# Estimates from a network trained on simulations for materials that may not exist (not first-principles results)

ML-r²SCAN run on KMg(CO3)F (Pmc21), at 300 K finished: monoisotopic lattice thermal conductivity = 1.82 W/(m·K)
ML-r²SCAN run on Cd₂Na₁₄O₉ (P3̄), for T = 300 K finished: monoisotopic lattice thermal conductivity = 2.63 W/(m·K)
ML-r²SCAN run on CdUO4 (R-3m), at 300 K finished: monoisotopic lattice thermal conductivity = 6.2 W/(m·K)
ML-r2SCAN+rVV10 run on YTlGeS₄ (P2₁), for T = 300 K finished: monoisotopic lattice thermal conductivity = 0.80 W/(m·K)
ML-r²SCAN run on Ca(BF4)2 (C2/m), at 300 K finished: monoisotopic lattice thermal conductivity = 1.40 W/(m·K)
ML-r²SCAN run on Be4Sn3IrF24 (P21/c), at 300 K finished: monoisotopic lattice thermal conductivity = 1.58 W/(m·K)
ML-r²SCAN run on VCeO₄Cl (C2/m), for T = 300 K finished: monoisotopic lattice thermal conductivity = 2.64 W/(m·K)
ML-r2SCAN+rVV10 run on BeSiAs₂ (P4̄m2) finished: isotopically pure average lattice thermal conductivity at 300 K (r2SCAN, BTE) = 163 W/(m·K)
ML-r²SCAN run on AlAsS3O (C2/c), at 300 K finished: monoisotopic lattice thermal conductivity = 5.2 W/(m·K)
ML-r²SCAN run on Pd₃Ca₂O₈ (R3̄m), for T = 300 K finished: monoisotopic lattice thermal conductivity = 26.6 W/(m·K)
ML-r²SCAN run on Pb7PtTi16O40 (Amm2), at 300 K finished: monoisotopic lattice thermal conductivity = 1.97 W/(m·K)
ML-r2SCAN+U run on GaScLa₃Ca₆B₃O₁₈ (R3̄), for T = 300 K finished: monoisotopic lattice thermal conductivity = 1.81 W/(m·K)
ML-r2SCAN+U run on Ni₃GaScF₁₀ (P2₁/m), for T = 300 K finished: monoisotopic lattice thermal conductivity = 2.42 W/(m·K)
ML-r²SCAN run on PtNa₂O₂ (Immm), for T = 300 K finished: monoisotopic lattice thermal conductivity = 20.2 W/(m·K)
ML-r²SCAN run on Tm(SO3)I (P2), at 300 K finished: monoisotopic lattice thermal conductivity = 1.54 W/(m·K)
ML-r²SCAN run on TaOCl₃ (Pnna) finished: isotopically pure average lattice thermal conductivity at 300 K (r2SCAN, BTE) = 2.37 W/(m·K)